Learned estimates of DFT results (not calculations).

A C-on-Si antisite defect (C(Si)) in C1 O2 Si2 [No. 5] (optimal growth conditions for forming the defect) was studied in ML-r2SCAN with HSE06 band edges (remark: further charges may be stable), where its formation energy with the Fermi level at midgap equals 5.68 eV.